Surrogate-model predictions for real and hypothetical materials (not calculations).

InGa5Se4S2 (Ama2), temperature: 300 K / ML-r2SCAN+rVV10 / isotopically pure lattice thermal conductivity: 4.7 W/(m K)
Na3TbDyAg3Te3O3 (R-3), temperature: 300 / ML-r2SCAN+rVV10 / mean lattice thermal conductivity with one isotope of each element at 300 K by the Boltzmann equation in r2SCAN: 0.87 W/(m K)
Ba8TiSi3O16 (C2/c), temperature: 300 K / ML-r²SCAN / isotopically pure lattice thermal conductivity: 0.93 W/(m K)
RbTmSe2 (P3), temperature: 300 K / ML-r2SCAN+rVV10 / isotopically pure lattice thermal conductivity: 2.46 W/(m K)